Output of a DFT surrogate for real and hypothetical materials.

Task: estimate the ML-r2SCAN result for Ba4V2O9 (P-3c1).
Answer: electron effective mass 9.2 m_e

Q: What does ML-r²SCAN+rVV10 with HSE06 band edges give for Fd-3m C(110) on Pm-3m BaZrO3(100)?
A: The barrier height for holes going from C to BaZrO3 is 1.08 eV.

Task: estimate the ML-r2SCAN result for Hf4MgZr9Ni2 (P-42m) (remark: without LO-TO splitting).
Answer: highest Γ-point phonon frequency 226 cm-1

Q: What does ML-HSE06 + SOC give for Zn0.5Cd0.5S/Zn0.0625Cd0.9375S0.625Se0.375 on GaAs(001) (remark: this method failed a lab check)?
A: The barrier height for holes going from Zn0.5Cd0.5S to Zn0.0625Cd0.9375S0.625Se0.375 is -0.40 eV.

Task: estimate the ML-HSE06 + SOC result for the InAs/InP0.625Sb0.375 interface (substrate: InAs0.4375P0.5625(001)) (remark: this method failed a lab check).
Answer: barrier height for holes going from InAs to InP0.625Sb0.375 -0.25 eV

Q: What does ML-HSE06 give for Fr2K3Nb2TlTe8 (C2)?
A: The predicted energy gap is 1.88 eV.

Task: estimate the ML-r2SCAN result for TaIr3 on CdS(10-10).
Answer: interfacial energy 1.55 J/m^2

Q: What does ML-r2SCAN give for C3H11IN2 (P21/c)?
A: The ε∞ is 2.74.

Task: estimate the ML model of a dielectric-dependent hybrid + SOC result for PbZrO3/CaZr0.75Sn0.25O3 on SrTiO3(001) (remark: this method failed a lab check).
Answer: barrier height for holes going from PbZrO3 to CaZr0.75Sn0.25O3 1.40 eV

Q: What does ML-r2SCAN give for the K impurity in W at T = 750 K?
A: The intergranular segregation free energy is -2.70 eV.

Task: estimate the ML-r²SCAN+rVV10 result for P63/mmc MnAs(10-11) on P63mc MoN(11-20) (remark: this method failed a lab check).
Answer: W_sep 2.71 J/m^2

Task: estimate the ML-r2SCAN result for the (001) surface of LaY3Te6 (C2/m).
Answer: surface energy γ 0.43 J/m^2